Estimated by a model fitted to DFT

Formula & Functional & Remark & Work of separation [J/m2] \\
\hline
Rh(111) on Mo-ended Mo3Si(001) (A15 structure) & ML-estimated r²SCAN+rVV10 & this method has passed no lab check, and failed one on pairs that react & 4.37 \\
KI(100) [Fm$\bar{3}$m]/InSe(0001) [R3m] & ML-estimated r²SCAN+rVV10 & - & 0.2 \\
I-42d AgGaSe2(103) on I-42d MgSiAs2(100) & ML-estimated r²SCAN+rVV10 & - & 1.03 \\
Mo$_3$Ge(111) [Pm$\bar{3}$n]/Rb$_2$SnCl$_6$(111) [Fm$\bar{3}$m] & ML-estimated r²SCAN+rVV10 & this method failed a lab check: work of separation & 1.68 \\
NaBr(100) [Fm$\bar{3}$m]/TlInTe$_2$(110) [I4/mcm] & ML-estimated r²SCAN+rVV10 & - & 0.24 \\
NiGe(001) [Pnma]/Nb$_5$Te$_4$(100) [I4/m] & ML-estimated r²SCAN+rVV10 & - & 0.65 \\
Ta$_3$N$_5$(110) [Cmcm]/Ge(110) [Fd$\bar{3}$m] & ML-estimated r²SCAN+rVV10 & - & 1.19 \\
Pm-3m SrTiO3(100) on I-42m Cu2CdSnS4(001) & ML-estimated r²SCAN+rVV10 & - & 0.84 \\
Ni$_3$P(100) [I$\bar{4}$]/Mo$_2$GaC(10$\bar{1}$0) [P6$_3$/mmc] & ML-estimated r²SCAN+rVV10 & - & 2.55 \\
Pnma TiB(001) on F-43m CuI(110) & ML-estimated r²SCAN+rVV10 & this method failed a lab check: work of separation & 1.68 \\
Li$_2$O(111) [Fm$\bar{3}$m]/AgCuS(100) [Cmcm] & ML-estimated r²SCAN+rVV10 & - & 0.32 \\
TmAu(111) [Pm$\bar{3}$m]/MnTe(10$\bar{1}$2) [P6$_3$/mmc] & ML-estimated r²SCAN+rVV10 & this method failed a lab check: work of separation & 1.62 \\
Ti$_2$AlN(0001) [P6$_3$/mmc]/YNi$_2$(100) [Fd$\bar{3}$m] & ML-estimated r²SCAN+rVV10 & - & 4.13 \\
BN(0001) [P6$_3$/mmc]/ZnTe(110) [F$\bar{4}$3m] & ML-estimated r²SCAN+rVV10 & - & 0.24 \\
YSi$_2$(103) [I4$_1$/amd]/VB$_2$(10$\bar{1}$2) [P6/mmm] & ML-estimated r²SCAN+rVV10 & - & 3.01 \\
I4/mcm Ta5Ge3(110) on I-42m V3S(101) & ML-estimated r²SCAN+rVV10 & - & 4.06 \\
P-3m1 PtSe2(0001) on 6H SiC(0001)A & ML-estimated r²SCAN+rVV10 & this method failed a lab check: work of separation & 0.91 \\
NbIr$_3$(110) [Pm$\bar{3}$m]/Sb$_2$Te$_3$(0001) [R$\bar{3}$m] & ML-estimated r²SCAN+rVV10 & this method failed a lab check: work of separation & 2.53 \\
Rh(100) [Fm$\bar{3}$m]/Ti$_6$O(0001) [P$\bar{3}$1c] & ML-estimated r²SCAN+rVV10 & - & 6.55 \\
Pm-3m Ni3Si(100) on I4/mcm Mo5Si3(100) & ML-estimated r²SCAN+rVV10 & - & 5.05 \\
Ir(110) [Fm$\bar{3}$m]/BeO(11$\bar{2}$0) [P6$_3$mc] & ML-estimated r²SCAN+rVV10 & this method failed a lab check: work of separation & 1.11 \\
Li(111) [Im$\bar{3}$m]/Ca(111) [Fm$\bar{3}$m] & ML-estimated r²SCAN+rVV10 & - & 0.91 \\
Pmn21 Ag3AsS4(010) on Pmn21 Cu2CdGeS4(010) & ML-estimated r²SCAN+rVV10 & - & 0.72 \\
MgH$_2$(101) [P4$_2$/mnm]/Sr$_3$P$_2$O$_8$(0001) [R$\bar{3}$m] & ML-estimated r²SCAN+rVV10 & - & 0.47 \\
Tm(0001) [P6$_3$/mmc]/BaTiF$_6$(11$\bar{2}$0) [R$\bar{3}$m] & ML-estimated r²SCAN+rVV10 & this method failed a lab check: work of separation & 2.35 \\
P-4m2 Si3Ge(112) [diamond structure (110)] on Pbam Bi2Al4O9(100) & ML-estimated r²SCAN+rVV10 & - & 1.03 \\
LaZn$_5$(10$\bar{1}$0) [P6/mmm]/NbAs$_2$(20$\bar{1}$) [C2/m] & ML-estimated r²SCAN+rVV10 & - & 2.61 \\
Y$_2$C(0001) [R$\bar{3}$m]/InSe(0001) [P$\bar{6}$m2] & ML-estimated r²SCAN+rVV10 & this method failed a lab check: work of separation & 1.93 \\
Pnnm PtGe2(110) on I41md NbP(103) & ML-estimated r²SCAN+rVV10 & - & 1.84 \\
FeAs$_2$(101) [Pnnm]/BaZrO$_3$(100) [Pm$\bar{3}$m] & ML-estimated r²SCAN+rVV10 & - & 1.22 \\
Y$_2$BiO$_2$(001) [I4/mmm]/Ba$_2$HfS$_4$(101) [I4/mmm] & ML-estimated r²SCAN+rVV10 & this method failed a lab check: work of separation & 1.46 \\
RhTe(10$\bar{1}$1) [P6$_3$/mmc]/TaN(10$\bar{1}$0) [P$\bar{6}$m2] & ML-estimated r²SCAN+rVV10 & - & 1.25 \\